A fitted model's guesses for materials that may not exist (not first-principles results):

AgMg(110)/β-gallia-type gallium oxide (100) interface by ML-r2SCAN+rVV10 (remark: this method failed a lab check) => work of interfacial separation per unit area 1.01 J m⁻²
Gd2Th2O7 (Ama2), (110) surface plane by ML-DFT-r2SCAN => ionisation energy 5.54 eV
a-La0.9Lu0.1O0.91N0.39/Ga2AsP interface by ML-r2SCAN with hybrid band edges (remark: a learned potential made the glass; this method failed a lab check) => conduction band offset (La0.9Lu0.1O0.91N0.39 relative to Ga2AsP) 0.55 eV
Fddd TiSi2(111) on P21/c TaON(100) by ML-r2SCAN+rVV10 with HSE06 band edges (remark: this method failed a lab check) => electron barrier height 0.28 eV
Bi2AuTe5 (R-3m), (11-20) surface plane by ML-r2SCAN+rVV10 => vacuum work function 4.65 eV
GaAs0.1875Sb0.8125/InAs0.6875P0.3125 heterostructure on InP(001) by ML-HSE06 with spin–orbit coupling (remark: this method failed a lab check) => conduction band offset of InAs0.6875P0.3125 with respect to GaAs0.1875Sb0.8125 -0.71 eV
V2RuSi (Ama2), (110) surface plane by ML-r2SCAN+rVV10 => vacuum work function 4.42 eV
C4H14F2N2O10Np2U2 (P-1), (010) surface plane, from the bulk band edges by ML-r2SCAN+rVV10 => ionisation energy 6.26 eV
Co3Ir2Zn2Ga4 (P-3m1), (0001) surface by ML-RPBE => OH adsorption energy (RPBE) -0.01 eV
ordered Mg0.5Cd0.5O (P-4m2), (001) surface plane, from the bulk band edges by ML-r2SCAN+rVV10 => ionisation energy 5.22 eV
P63/mmc K3Bi(0001) on F-43m ZnS(111)A by ML-r2SCAN+rVV10 with HSE06 band edges => valence band offset of K3Bi with respect to ZnS 2.19 eV
a-Hf0.36Zr0.33Y0.21Si0.1O1.9 by ML-r2SCAN with HSE06's shift (remark: a learned potential made the glass; this method failed a lab check) => estimated optical band gap E_g from the Tauc plot 5.37 eV
Ag3GeP7 (P21/m), Ag on Ge's site by ML-r2SCAN with HSE06 band edges (remark: further charges may be stable) => (+1/0) level relative to the valence band maximum 0.01 eV
Ca2OsH5 (I4mm) by ML-DFT-r2SCAN => E_form -0.54 eV/atom
Gd2Be2O5 (Cmcm) by ML-DFT-r2SCAN => E_form -3.30 eV/atom
Al, dilute In impurity by ML-DFT-r2SCAN => solution energy E_sol (elemental solute reference) 0.82 eV
Si5O(PO4)6 (R-3), chromium substitutional on silicon by ML-r2SCAN with HSE06 band edges (remark: further charges may be stable) => (0/-1) level relative to the valence band maximum 3.18 eV
LiBeZn2CdP9 (R3) by ML-DFT-r2SCAN => hole effective mass m_h* 0.69 m_e
I4/mcm Pt3Ge(101) on R-3m Bi2GeTe4(0001) by ML-r2SCAN+rVV10 with HSE06 band edges (remark: this method failed a lab check) => electron barrier height -0.24 eV
Si3Ti gate electrode on a-Al2O3 by ML-DFT-r2SCAN (remark: a learned potential made the glass; this method failed a lab check) => gate electrode EWF 4.09 eV
NaCrZr2O6 (Pmc21) by ML-PBE0 (remark: without LO-TO splitting) => top zone-centre optical mode 790 cm^-1
Zn2CoTeO6 (R3) by ML-r2SCAN+U (remark: without LO-TO splitting) => top zone-centre optical mode 702 cm^-1
CaYGaHfO6 (Pm), (100) surface plane by ML-r2SCAN+rVV10 => surface energy per unit area 1.67 J m⁻²
amorphous hafnium lutetium zirconium oxynitride (Lu/(Hf+Lu+Zr) = 0.18, Zr/(Hf+Lu+Zr) = 0.11, N/(N+O) = 0.42) by ML-r2SCAN with HSE06's shift (remark: a learned potential made the glass; this method failed a lab check) => estimated optical band gap E_g from the Tauc plot 3.34 eV
NiBiO2 (R-3m) by ML-DFT-r2SCAN => estimated band-gap energy 0.00 eV
KAgSe2 (I-4m2), (110) surface by ML-DFT-r2SCAN => vacuum work function 4.15 eV
ScRe gate electrode on a-HfO2 by ML-DFT-r2SCAN (remark: a learned potential made the glass; this method failed a lab check) => gate electrode EWF 3.38 eV
Fm-3m RbCl(110) on Aea2 Si2CN4(100) by ML-r2SCAN+rVV10 (remark: this method failed a lab check) => interface separation energy 0.55 J m⁻²
Ti3Ni4 (R-3) by ML-DFT-r2SCAN => estimated band-gap energy 0.00 eV
Cd0.5Mg0.5S0.9375Te0.0625/Al0.4375Ga0.5625As0.625Sb0.375 heterostructure on InP(110) by ML-HSE06 with spin–orbit coupling (remark: this method failed a lab check) => conduction band offset of Al0.4375Ga0.5625As0.625Sb0.375 with respect to Cd0.5Mg0.5S0.9375Te0.0625 0.42 eV
β-Al0.5Ga1.5O3/β-Al1.5In0.5O3 heterostructure on β-Al0.75In0.25GaO3(001) by an ML model of a dielectric-dependent hybrid with spin–orbit coupling (remark: this method failed a lab check) => conduction band offset of β-Al1.5In0.5O3 with respect to β-Al0.5Ga1.5O3 0.43 eV
Cu2ZnAs2S5 (I-42d) by ML-r2SCAN+rVV10 => modulus of rigidity (G) 27.6 GPa